Machine-learning estimates, not calculations

We ran estimated r²SCAN+rVV10 on P4/nmm HfSiS(001) on Im-3m Na(110) and found that its work of separation per unit area is 0.8 J/m2.

We ran estimated r²SCAN+rVV10 on P4/nmm HfSiS(001) on Pca21 HfO2(100) (remark: this method failed a lab check: work of separation) and found that its work of separation per unit area is 1.8 J/m2.

We ran estimated r²SCAN+rVV10 on a cubic Al (100)/cubic PaIr3 (110) stack and found that its work of separation per unit area is 5 J/m2.

When Ti-terminated 211 MAX-type Ti2AlN (0001) with a Ga (010) overlayer is calculated with estimated r²SCAN+rVV10 (remark: this method has passed no lab check, and failed one on pairs that react), the interface separation energy is 3.9 J/m2.

We ran estimated r²SCAN+rVV10 on an orthorhombic Cu3Al (001)/cubic ScS (100) stack and found that its work of separation per unit area is 1.5 J/m2.

We ran estimated r²SCAN+rVV10 on a hexagonal Os (0001)/cubic Pd3Sn (111) stack and found that its work of separation per unit area is 3.9 J/m2.

We ran estimated r²SCAN+rVV10 on an orthorhombic FeP2 (001)/tetragonal NiF2 (110) stack and found that its work of separation per unit area is 0.9 J/m2.

We ran estimated r²SCAN+rVV10 on a hexagonal SrCuAs (10-10)/tetragonal KGa3 (112) stack and found that its work of separation per unit area is 1.2 J/m2.

We ran estimated r²SCAN+rVV10 on a tetragonal Ti2N (111)/tetragonal CaCrO4 (101) stack (remark: this method failed a lab check: work of separation) and found that its work of separation per unit area is 3.5 J/m2.

When P-3m1 Ho2O2Se(01-11) on I-42m Cu2ZnGeS4(001) is calculated with estimated r²SCAN+rVV10, the work of separation per unit area is 0.6 J/m2.

We ran estimated r²SCAN+rVV10 on Pbcm TlF(100) on P21/m In6S7(001) and found that its work of separation per unit area is 0.2 J/m2.

When Fd-3m La2Sn2O7(100) on Fm-3m Ar(100) is calculated with estimated r²SCAN+rVV10, the work of separation per unit area is 0.2 J/m2.

When a rhombohedral PdCoO2 (01-12)/tetragonal SnF4 (001) stack is calculated with estimated r²SCAN+rVV10 (remark: this method failed a lab check: work of separation), the work of separation per unit area is 0.5 J/m2.

We ran estimated r²SCAN+rVV10 on Pm-3m YMg(111) on P4/mmm MnIr(112) and found that its work of separation per unit area is 3.4 J/m2.

When a hexagonal AuSn (10-10)/hexagonal Lu (10-10) stack is calculated with estimated r²SCAN+rVV10, the work of separation per unit area is 2.9 J/m2.

When Fm-3m SrO(100) on Pm-3m TlCl(100) is calculated with estimated r²SCAN+rVV10, the work of separation per unit area is 0.4 J/m2.

We ran estimated r²SCAN+rVV10 on a cubic VIr3 (100)/cubic SrTiO3 (100) stack (remark: this method failed a lab check: work of separation) and found that its work of separation per unit area is 3.8 J/m2.

We ran estimated r²SCAN+rVV10 on an orthorhombic K2PtS2 (011)/cubic C (100) stack and found that its work of separation per unit area is 0.8 J/m2.

When Pm-3m Sc3InN(100) on R-3 ScCl3(0001) is calculated with estimated r²SCAN+rVV10 (remark: this method failed a lab check: work of separation), the work of separation per unit area is 0.5 J/m2.

We ran estimated r²SCAN+rVV10 on a cubic MgAu (110)/cubic MgAl2O4 (110) stack (remark: this method failed a lab check: work of separation) and found that its work of separation per unit area is 1.4 J/m2.

We ran estimated r²SCAN+rVV10 on a tetragonal BiOF (001)/cubic SrMnO3 (100) stack and found that its work of separation per unit area is 1.7 J/m2.

When a tetragonal FePt (101)/tetragonal Co2B (110) stack is calculated with estimated r²SCAN+rVV10, the work of separation per unit area is 3.7 J/m2.

We ran estimated r²SCAN+rVV10 on an orthorhombic W2C (010)/orthorhombic Na2PtO2 (011) stack (remark: this method failed a lab check: work of separation) and found that its work of separation per unit area is 1.5 J/m2.

We ran estimated r²SCAN+rVV10 on Fm-3m TiC(100) on P4mm PbTiO3(100) (remark: this method failed a lab check: work of separation) and found that its work of separation per unit area is 1.4 J/m2.

When a cubic TiRe (110)/hexagonal Ti (10-11) stack is calculated with estimated r²SCAN+rVV10, the work of separation per unit area is 4.9 J/m2.

When R-3c Zr3O(11-23) on P-4m2 InGaAs2(100) [zincblende (110)] is calculated with estimated r²SCAN+rVV10 (remark: this method failed a lab check: work of separation), the work of separation per unit area is 2.4 J/m2.

When FeB-type HfSi (111) with a K (110) overlayer is calculated with estimated r²SCAN+rVV10 (remark: this method has passed no lab check, and failed one on pairs that react), the interface separation energy is 0.9 J/m2.

We ran estimated r²SCAN+rVV10 on Fm-3m Tl2PtCl6(111) on I-42d SiO2(001) and found that its work of separation per unit area is 0.6 J/m2.

We ran estimated r²SCAN+rVV10 on a rhombohedral CaCN2 (01-12)/tetragonal Ba2ZrS4 (001) stack and found that its work of separation per unit area is 0.5 J/m2.

When a rhombohedral CdCl2 (0001)/orthorhombic Ag3PSe4 (010) stack is calculated with estimated r²SCAN+rVV10, the work of separation per unit area is 0.2 J/m2.

We ran estimated r²SCAN+rVV10 on Pmc21 AlGaN2(100) [wurtzite (11-20)] on P-3m1 La2O3(01-11) and found that its work of separation per unit area is 2.1 J/m2.

We ran estimated r²SCAN+rVV10 on a cubic HfIr3 (111)/trigonal SiO2 (10-10) stack (remark: this method failed a lab check: work of separation) and found that its work of separation per unit area is 3.2 J/m2.